Surrogate-model predictions

Cu(001) on Ti-ended Ti3AlC2(0001) (312 MAX structure) by ML-estimated r²SCAN+rVV10 (remark: this method has passed no lab check, and failed one on pairs that react) → W_sep 4.26 J/m²
Sr3V2O8 (01-12) on top of Cu3NbS4 (110) by ML-estimated r²SCAN+rVV10 → W_sep 0.98 J/m²
Cmcm ScGe2(021) on Pm-3m YMg(110) by ML-estimated r²SCAN+rVV10 → W_sep 2.81 J/m²
CaCrO4 (110) on top of Fe2O3 (10-11) by ML-estimated r²SCAN+rVV10 → W_sep 0.85 J/m²
ScTe (10-10) on top of IrGe (101) by ML-estimated r²SCAN+rVV10 → W_sep 1.41 J/m²
TaSb2 (10-1) on top of ZnPtF6 (01-12) by ML-estimated r²SCAN+rVV10 (remark: this method failed a lab check: work of separation) → W_sep 0.66 J/m²
PtAl (100) on top of SiO2 (001) (I-42d) by ML-estimated r²SCAN+rVV10 (remark: this method failed a lab check: work of separation) → W_sep 2.4 J/m²
K (110)/PbF2 (110) by ML-estimated r²SCAN+rVV10 (remark: this method failed a lab check: a work of adhesion's change between two substrates) → W_sep 0.49 J/m²
NbAs (001) on top of Nb3Au (100) by ML-estimated r²SCAN+rVV10 → W_sep 4.25 J/m²
TaN (10-10) (P-6m2) on top of BaSnO3 (110) by ML-estimated r²SCAN+rVV10 (remark: this method failed a lab check: work of separation) → W_sep 1.92 J/m²
Pt (111)/Al-ended LiAlO2 (101) by ML-estimated r²SCAN+rVV10 (remark: this method failed a lab check: a work of adhesion's change between two substrates) → W_sep 1.45 J/m²
Zr (10-10) on top of CuMnAs (100) by ML-estimated r²SCAN+rVV10 → W_sep 3.14 J/m²